Values estimated by a neural network for known or invented materials.

Formula & Symmetry & Functional & ρ × λ (best axis) [×10⁻¹⁶ Ω m²] \\
\hline
LaV2Sb3 (lanthanum vanadium antimonide) & I4/mmm & ML-r2SCAN+rVV10 & 23.5 \\
Hf2Pd3Mn3 intermetallic & R32 & ML-r2SCAN & 19.7 \\